Machine-learning estimates, not calculations

{"formula": "SiC", "case": "Si-site Ti with an adjacent Si vacancy in the -4 charge state, 4H", "xc": "estimated HSE06", "long-range migration barrier [eV]": 3.7}
{"formula": "cubic AlAs", "case": "Ge on Al's site next to P on Al's site", "xc": "ML-estimated HSE06", "remark": "shallow levels aren't counted", "+2/+1 level relative to the VBM [eV]": 0.82}
{"formula": "hexagonal La2O3", "case": "Zr on La's site next to interstitial Cu", "xc": "ML-estimated HSE06", "binding energy (positive if they attract) (between neutral defects) [eV]": 1.23}
{"formula": "β-Si3N4", "sg": "P63/m", "case": "S on N's site next to Ta on Si's site", "xc": "surrogate HSE06", "binding energy (positive if they attract) (S_N(-1) + Ta_Si(0) → S_N–Ta_Si(-1)) [eV]": 1.55}
{"formula": "α-Al2O3", "sg": "R-3c", "case": "one Fe atom in an interstitial position and one Hf atom in place of a host Al atom on neighbouring sites", "xc": "ML-estimated HSE06", "charge-neutral pair binding energy [eV]": 1.1}
{"formula": "monoclinic HfO2", "case": "Li_i defect paired with an extra C atom between lattice sites at nearest-neighbour distance", "xc": "ML-estimated HSE06", "pair binding energy (C_i(+4) + Li_i(+1) → C_i–Li_i(+5)) [eV]": -0.58}
{"formula": "HfZrO4", "sg": "Pc", "case": "Br_O-Y_Hf complex, an ordered alloy", "xc": "ML-estimated HSE06", "remark": "shallow levels aren't counted", "transition level below conduction band (+3/+2) [eV]": 5.21}
{"formula": "MgO", "sg": "Fm-3m", "case": "Sn on interstitial sites in the 0 charge state, rock-salt", "xc": "ML-r2SCAN", "migration barrier [eV]": 0.69}
{"formula": "zircon (ZrSiO4)", "case": "Mg occupying one Zr site paired with the Sc_Zr substitutional defect at nearest-neighbour distance", "xc": "ML-estimated HSE06", "remark": "shallow levels aren't counted", "0/-1 thermodynamic level (from VBM) [eV]": 0.85}
{"formula": "monoclinic ZrO2", "case": "Mg substituting for Zr next to Zn at a Zr site", "xc": "ML-HSE06", "remark": "shallow levels aren't counted", "charge transition level (-1/-2) below the conduction band minimum [eV]": 3.75}
{"formula": "hexagonal GaN", "case": "Zr substituting for Ga and the B_Ga substitutional defect side by side", "xc": "estimated HSE06", "energy released by the reaction B_Ga(0) + Zr_Ga(+1) → B_Ga–Zr_Ga(+1) [eV]": 0.16}
{"formula": "sinoite (Si2N2O)", "case": "first-neighbour pair formed by the Fe_i defect and Sn at a site normally held by Si", "xc": "ML-HSE06", "remark": "shallow levels aren't counted", "+1/0 level, VBM-referenced [eV]": 3.08}
{"formula": "α-quartz GeO2", "sg": "P3121", "case": "Cu at an interstitial site and Al at a site normally held by Ge side by side", "xc": "ML-HSE06", "binding energy (positive if they attract) (between neutral defects) [eV]": 4.82}
{"formula": "InGaZnO4", "sg": "P2/m", "case": "substitutional Ba on the In sublattice next to Zn in place of one Ga atom, an ordered alloy", "xc": "ML-predicted HSE06", "remark": "shallow levels aren't counted", "transition level above valence band (+1/0) [eV]": 0.37}
{"formula": "TiO2", "case": "interstitial Re [+3], anatase", "xc": "ML-predicted r2SCAN", "kinetic barrier to long-range diffusion [eV]": 1.8}
{"formula": "C", "sg": "Fd-3m", "case": "substitutional Sc on the C site and N on the C sublattice on neighbouring sites", "xc": "estimated HSE06", "remark": "shallow levels aren't counted", "transition level above valence band (0/-1) [eV]": 4.57}